ZnHoF5 (P-1), at 300 K
functional: ML-r2SCAN
lattice thermal conductivity κ_pure of isotopically pure material: 2.20 W/m-K

Sc2CdCu2PbSe6 (C2221)
functional: ML-r2SCAN
remark: without LO-TO splitting
highest Γ-point phonon frequency: 272 cm-1

Fe51Zr21Ta7P21 metallic glass
functional: ML-r2SCAN
remark: a learned potential made the glass; the modulus is about 15% above a fully relaxed glass's
elastic modulus (E): 136 GPa

a-Ga19S81
functional: an ML model of a learned potential
density (d): 2.47 g/cm³

Zr24IrO47 (P1)
functional: ML-r2SCANh
static relative permittivity: 21.3

SrMnF6 (R-3m)
functional: ML-HSE06
estimated E_g: 5.17 eV

NbSi2 in contact with AlGaAs2(110)
functional: ML-r2SCAN
γ_int: 1.50 J/m²

C10H20N2O8 (Pc)
functional: ML-DD-RSH-CAM with spin-orbit coupling
estimated E_g: 9.28 eV

monolayer SnSe on Cu(100)
functional: ML-r2SCAN+rVV10
unrelaxed work of adhesion: 1.19 J/m²

Ti8InW2N6O4 (P-3m1)
functional: ML-r2SCAN
bulk resistivity at room temperature: 65 μΩ cm

ScRu2OsAlSi3 (P1), at 300 K
functional: ML-r2SCAN
lattice thermal conductivity κ_pure of isotopically pure material: 7.9 W/m-K

crystalline Pd3MoN4 gate electrode on Al2O3
functional: ML-r2SCAN
remark: a learned potential made the glass; this method failed a lab check
gate electrode EWF: 4.48 eV

RbCdNbO4 (P31c), (10-11) surface
functional: ML-r2SCAN
γ_surf: 0.43 J/m²

Bi3Fe gate electrode on ZrO2, with 2 interfacial O atoms per nm²
functional: ML-r2SCAN
remark: a learned potential made the glass; this method failed a lab check
gate electrode EWF: 4.55 eV

MgSnO3 (magnesium metastannate) (R-3)
functional: ML-r2SCAN
static relative permittivity: 10.0

a-(HfO2)0.842(Ta2O5)0.053(SiO2)0.105
functional: ML-r2SCAN+rVV10
remark: a learned potential made the glass
elastic modulus (E): 135 GPa

Na3Bi2AuF12 (Pnma)
functional: ML-HSE06
estimated E_g: 3.58 eV

PtSi3As2 (P1), carbon substitutional on arsenic (C_As)
functional: ML-HSE06
remark: further charges may be stable
charge-state transition level (0/-1) referenced to the VBM: 0.00 eV

Ca2TiSe4 (Fd-3m), As on Se's site
functional: ML-HSE06
remark: further charges may be stable
charge-state transition level (0/-1) referenced to the VBM: 1.05 eV

Sr3MgTaNbO9 (Pm-3)
functional: ML-r2SCAN
isotropic average of the lattice thermal conductivity tensor at room temperature without isotopic disorder (phonon Boltzmann equation, r2SCAN meta-GGA): 2.52 W/m-K

C6H10O3 (P32)
functional: ML-r2SCAN+rVV10, without spin-orbit coupling, averaged at 300 K, over all directions
average effective mass of holes: 10.0 mₑ

Ba6Ra6P5O2 (Cmmm)
functional: ML-r2SCAN+rVV10
remark: without LO-TO splitting
highest Γ-point phonon frequency: 305 cm-1

AlGeTe3 (P-31m), neutral tellurium vacancy (V_Te), Te-rich
functional: ML-r2SCAN
E_form: 1.33 eV

Cu2BiPuO6 (R-3)
functional: ML-r2SCAN
hole effective mass m_h*: 2.80 mₑ

Sr2AgN (R-3m)
functional: ML-r2SCAN
hole effective mass m_h*: 1.75 mₑ

amorphous Si51Sr34Al15 oxynitride with 42% N
functional: ML-r2SCAN
remark: a learned potential made the glass
static dielectric constant: 10.0

PdGe on H-terminated diamond(110)
functional: ML-r2SCAN
γ_int: 0.20 J/m²

InAsP (P content 50%)/In0.6875Ga0.3125As0.6875P0.3125 heterojunction, pseudomorphic on GaAs0.3125Sb0.6875(001)
functional: ML-HSE06 + SOC
remark: this method failed a lab check
VBO (InAs0.5P0.5 − In0.6875Ga0.3125As0.6875P0.3125): -0.11 eV

K4CdGa12Sb6In4 (I-43m), temperature: 300
functional: ML-r2SCAN
isotropic average of the lattice thermal conductivity tensor at room temperature without isotopic disorder (phonon Boltzmann equation, r2SCAN meta-GGA): 1.69 W/m-K

BaNi3Se4 (R3)
functional: ML-r2SCAN
shear modulus of elasticity: 19.3 GPa

P4/mmm MnIr(112) on Cmce KO(010)
functional: ML-r2SCAN+rVV10 with HSE06 band edges
remark: this method failed a lab check
electron Schottky barrier: 2.20 eV

Li3Sr2USe6 (C2/m)
functional: ML-r2SCAN+rVV10
bulk modulus B: 38.0 GPa